MgSn2O5 (space group Cmcm, orthorhombic)
functional: ML-HSE06+D3
estimated band gap: 3.7 eV

bilayer MnAl2Te4
functional: ML-r²SCAN+rVV10
remark: this method failed a lab check
work of separation: 0.24 J/m²

F-43m ZnS(110) on P63/mmc BaCuAs(10-10)
functional: ML-r²SCAN+rVV10
remark: this method failed a lab check
work of separation: 0.6 J/m²

Sr3CaPd (space group C2/m)
functional: ML-r2SCAN meta-GGA
bulk modulus: 17 GPa

Lu10Mn6Nb9Si17 (space group Pmma, orthorhombic)
functional: ML-r2SCAN meta-GGA
plasma frequency: 1.4 eV

Mg2TeS (space group I-42d, tetragonal)
functional: ML-r²SCAN and r²SCAN+rVV10
electronic permittivity: 4.5

AuIn2Ga2 (110) (space group P4/mbm, tetragonal)
functional: ML-r2SCAN meta-GGA
work function: 4.1 eV

potassium hexabromohafnate (space group Fm-3m, cubic)
functional: ML-r²SCAN+rVV10
shear modulus: 8 GPa

Zn2CrO4 (space group Fd-3m, cubic), neutral O vacancy (V_O), in the oxygen-rich limit
functional: ML-r²SCAN+U
formation energy: 4.1 eV

Mg4Si3As6Se (space group R3, rhombohedral)
functional: ML-r²SCANh
static dielectric constant: 10

HfZr2Pd (111) (space group P4/mmm, tetragonal)
functional: ML-r2SCAN meta-GGA
surface energy: 1.7 J/m2

ScSbO4 (110) (space group I41/a, tetragonal)
functional: ML-r2SCAN meta-GGA
ionization energy: 7.5 eV

Sr2MgTeO6 (11-1) (space group P21/c, monoclinic)
functional: ML-r²SCAN+rVV10
surface energy: 1.6 J/m2

tetragonal CuBSe2(110)/tetragonal BaTiO3(100), fit 2
functional: ML-r²SCAN+rVV10
remark: this method failed a lab check
work of separation: 0.4 J/m²

Fe65B16C11P8 amorphous alloy
functional: ML-r2SCAN meta-GGA
remark: a learned potential made the glass
formation energy: 0.1 eV/atom

interface of Ca0.5Pb0.5Hf0.5Ti0.5O3 with KTaO3 grown on KTaO3(001)
functional: an ML model of a dielectric-dependent hybrid+SOC
remark: this method failed a lab check
hole barrier from the first layer into the second: 1.3 eV

Ba3Zr2S7 (space group I4/mmm)
functional: ML-HSE06 hybrid DFT
estimated band gap: 1.2 eV

CoPtGe (space group Pnma, orthorhombic), neutral Pt vacancy (V_Pt), in the platinum-rich limit
functional: ML-r2SCAN meta-GGA
formation energy: 0.8 eV

AsS2 (20-1) (space group C2/m, monoclinic)
functional: ML-r²SCAN+D4
ionization energy: 5.4 eV

tetragonal AlInP2(100) [zincblende (110)]/tetragonal AlInAs2(100) [zincblende (110)] heterojunction
functional: ML-r²SCAN+rVV10 with HSE06 band edges
valence offset (film less substrate): -0.5 eV

Cs2PdI4 (space group P4/mmm)
functional: ML-r²SCAN+rVV10
bulk modulus: 11 GPa

zinc metastannate (space group R3c, rhombohedral), O interstitial (O_i), under the most favorable growth conditions for the defect
functional: ML-r²SCAN with HSE06 band edges
remark: further charges may be stable
formation energy with Fermi level in mid gap: 3.5 eV

Rb2MoO4 (space group Pnma)
functional: ML-r2SCAN meta-GGA
electronic permittivity: 2.6

interface of BaZrO3 with AgTaO3 grown on SrTiO3(001)
functional: an ML model of a dielectric-dependent hybrid+SOC
remark: this method failed a lab check
electron barrier from the first layer into the second: -1.1 eV

interface of Ge with In0.125Ga0.875As0.3125Sb0.6875 grown on GaAs0.5P0.5(110)
functional: ML-HSE06+SOC
remark: this method failed a lab check
electron barrier from the first layer into the second: -0.1 eV

ZnTe(001) covered by V3Ir
functional: ML-r²SCAN with HSE06 band edges
remark: this method failed a lab check
electron barrier: 1.5 eV

ZrPt4In (100) (space group Cmcm, orthorhombic)
functional: an ML model of the study of adsorption in HSE06 (starting from r²SCAN's structures)
adsorption energy of S by HSE06: -1.5 eV

Mg2Sn3O8 (space group R-3m, rhombohedral), Mg vacancy (V_Mg), under the most favorable growth conditions for the defect
functional: ML-r²SCAN with HSE06 band edges
remark: further charges may be stable
formation energy with Fermi level in mid gap: 3.9 eV

a-In2O3–GeO2–HfO2–ZnO (41.8 mol% In2O3, 25.5 mol% GeO2, 22.7 mol% HfO2, 9.9 mol% ZnO)
functional: ML-r²SCAN+rVV10
remark: a learned potential made the glass
density: 6.8 g/cm³

Pt (space group Fm-3m), dilute Ga solute
functional: ML-r2SCAN meta-GGA
heat of solution from its element: -1.8 eV

GaAs(110) covered by CuGa2
functional: ML-r2SCAN meta-GGA
interface energy: 0.8 J/m²

Y2Al (space group Pnma, orthorhombic), V_Y migration, path: the easiest
functional: ML-r²SCAN on a learned potential's paths
migration barrier: 0.5 eV